* LaY2ScIn4 (space group R-3m), (10-14) surface: ML-r²SCAN work function φ 3.40 eV
* Ge<sub>3</sub>Sb<sub>3</sub>Zr<sub>10</sub> (space group P-62m, no. 189), (10-10) slab: ML-r²SCAN work function φ 4.22 eV
* GaPd<sub>3</sub>Sc<sub>2</sub> (space group P-3m1, no. 164), (10-14) slab: ML-r²SCAN work function φ 3.76 eV
* CuGeLa (space group Pnma, no. 62), (101) slab: ML-r²SCAN work function φ 2.44 eV
* HfPt<sub>4</sub>TiZn<sub>2</sub> (space group P4/mmm, no. 123), (104) slab: ML-r²SCAN work function φ 4.58 eV
* Sc<sub>5</sub>Si<sub>3</sub> (space group P6<sub>3</sub>/mcm, no. 193), (0001) slab: ML-r²SCAN work function φ 2.61 eV
* HfPt<sub>4</sub> (space group Imma, no. 74), (011) slab: ML-r²SCAN work function φ 5.14 eV
* CrO<sub>4</sub>Zr (space group I4<sub>1</sub>md, no. 109), (111) slab: ML-r²SCAN work function φ 6.22 eV